Output of a DFT surrogate for known or invented materials (not first-principles results).

When O₇Si₂SnTi (C2) is calculated with ML-r²SCAN, the electron effective mass is 13.3 m_0.
We ran ML-HSE06 with spin-orbit coupling where it matters, over all directions on In₂SiTe (P4̄m2) (carriers: electrons) and found that its electron effective mass is 0.076 m_0.
We ran ML-r²SCAN+rVV10 on Ba₃Ca₅La₂S₂Te₉ (C2/c) and found that its electron effective mass is 0.47 m_0.
We ran ML-r²SCAN on BiCdVO5 (Pna21) and found that its electron effective mass is 3.6 m_0.
When HNdO₂ (P2₁/m) is calculated with ML-r²SCAN, the electron effective mass is 0.57 m_0.
We ran ML-r²SCAN+U on LiCrF6 (R-3) and found that its electron effective mass is 12.0 m_0.
We ran ML-r²SCAN on AsBeGeP (Cc) and found that its electron effective mass is 0.37 m_0.
When BiKSe₂ (R3̄m) is calculated with ML-r²SCAN+rVV10, the electron effective mass is 0.228 m_0.